Surrogate-model predictions for possibly hypothetical materials.

Calculations on the GaN(0001)–ZrIr3 interface with ML-r2SCAN yield a specific interfacial energy of 1.5 J m⁻².

Calculations on amorphous Zr0.52Hf0.29Al0.19O1.905 with ML-r2SCAN+rVV10 (remark: a learned potential made the glass) yield a mass density of 6.4 g cm⁻³.

Calculations on amorphous La97Si3 oxide with ML-r2SCAN+rVV10 (remark: a learned potential made the glass) yield a Young's modulus (Y) of 76 GPa.

With ML-r2SCAN+rVV10, we obtain for Cs5GeP3 [#55] (remark: without LO-TO splitting) a highest phonon wavenumber at q = 0 (without LO–TO splitting) of 374 cm⁻¹.